According to ML-r2SCANh, orthorhombic ordered Sn0.5Ge0.5Se [Pmc21] (remark: without LO-TO splitting) has a highest-frequency Γ mode without LO–TO splitting of 225 cm-1.

According to ML-r2SCAN+rVV10, Ti4NiTe6O4 [Pa-3] has an enthalpy of formation of -1.6 eV/atom.

According to ML-DFT (r2SCAN), orthorhombic Ca2MgWN4 [Pmn21] has an enthalpy of formation of -1.2 eV/atom.

At the ML-r2SCAN+rVV10 with HSE06 band edges level, the BaF2(110) (fluorite type)–Re(0001) interface shows an n-type Schottky barrier height of 3.4 eV.

At the ML-DFT (r2SCAN) level, tetragonal YZr2Co3 [P4/mmm] shows a bare plasma frequency ω_pl of 3.9 eV.

According to ML-DFT (r2SCAN), TaTi4In [C2/m] has a bare plasma frequency ω_pl of 2.2 eV.

According to ML-DFT (r2SCAN), the GaN(0001)/HfGe2 interface has an interfacial energy σ of 0.6 J m⁻².

According to ML-DFT (r2SCAN), tetragonal SrTa7O9 (110) [P4/mmm] has a workfunction of 3.4 eV.

According to ML-DFT (r2SCAN), the (001) surface of Al3Bi2BSb6 [P-42m] has a workfunction of 4.4 eV.

At the ML-r2SCAN+rVV10 with HSE06 band edges level, monolayer MoS2/AuAl2(111) (remark: this method failed a lab check) shows an n-type Schottky barrier height of 0.5 eV.

At the ML-DFT (r2SCAN) level, triclinic FeSi4As4 [P1] (remark: without LO-TO splitting) shows a highest-frequency Γ mode without LO–TO splitting of 458 cm-1.

According to ML-r2SCAN and r2SCAN+rVV10, Ba6Ra2Te3F8 [R-3] has an electronic part of the relative permittivity (ε_el) of 4.6.

According to ML-DFT (r2SCAN), tetragonal ordered ZnSn0.5Si0.5As2 [I-4] has a shear modulus μ of 41 GPa.

According to ML-hybrid DFT (HSE06), CaDyScSe4 [P-4] (remark: 4f levels left out) has a predicted bandgap energy of 1.9 eV.

According to ML-r2SCAN+rVV10 with HSE06 band edges, Pm-3m SrTiO3(110) on Fm-3m GeTe(111) has a valence band step from GeTe to SrTiO3 of -3.3 eV.

At the ML-DFT (r2SCAN) level, the GaN(0001)/Zr3In interface shows an interfacial energy σ of -1.9 J m⁻².